Estimates for ideal, clean interfaces

estimated r2SCAN+rVV10 predicts that P21/m HfSe3(101) on P-3m1 Rb2PtC2(10-10) has a work per unit area to separate the interface into two free surfaces of 0.4 J m⁻².
estimated r2SCAN+rVV10 gives the Fe(110) [Im-3m]/Al5C3N(0001) [P63/mmc] interface (remark: this method failed a lab check: work of separation) a work per unit area to separate the interface into two free surfaces of 1.8 J m⁻².
estimated r2SCAN+rVV10 gives the Co2Si(101) [Pnma]/KPrS2(0001) [R-3m] interface (remark: this method failed a lab check: work of separation) a work per unit area to separate the interface into two free surfaces of 0.6 J m⁻².
estimated r2SCAN+rVV10 predicts that the Tm(10-10) [P63/mmc]/ZrH2(101) [I4/mmm] interface has a work per unit area to separate the interface into two free surfaces of 2.3 J m⁻².
estimated r2SCAN+rVV10 gives TiAl(101) on TiSi(210) (FeB structure) (remark: this method has passed no lab check, and failed one on pairs that react) a reversible work per unit area to separate the interface into two free surfaces of 3 J m⁻².
estimated r2SCAN+rVV10 predicts that Fm-3m Ir(110) on Fm-3m Cu(110) has a work per unit area to separate the interface into two free surfaces of 4.2 J m⁻².
estimated r2SCAN+rVV10 gives I4/mmm TiGa3(001) on F-43m ZnS(100) (remark: this method failed a lab check: work of separation) a work per unit area to separate the interface into two free surfaces of 1.9 J m⁻².
estimated r2SCAN+rVV10 gives P6/mmm ScB2(10-11) on Fm-3m ZrB12(111) a work per unit area to separate the interface into two free surfaces of 4.3 J m⁻².
estimated r2SCAN+rVV10 gives the NbB(010) [Cmcm]/RbPrSe2(10-14) [R-3m] interface (remark: this method failed a lab check: work of separation) a work per unit area to separate the interface into two free surfaces of 1.5 J m⁻².
estimated r2SCAN+rVV10 predicts that the HfH2(101) [I4/mmm]/SrNb4O6(001) [P4/mmm] interface has a work per unit area to separate the interface into two free surfaces of 1.5 J m⁻².
estimated r2SCAN+rVV10 gives the CaCl2(010) [Pnnm]/CaO(100) [Fm-3m] interface a work per unit area to separate the interface into two free surfaces of 0.3 J m⁻².
estimated r2SCAN+rVV10 predicts that the TiN(100) [Fm-3m]/TaN(10-11) [P-6m2] interface has a work per unit area to separate the interface into two free surfaces of 3 J m⁻².